Machine-learning estimates, not calculations

Crystal	Space group	Case	Functional	Binding energy (positive if they attract) (Fermi level at mid-gap) [eV]
MgO	Fm-3m	Sn on Mg's site next to Zr on Mg's site	estimated HSE06	-1.7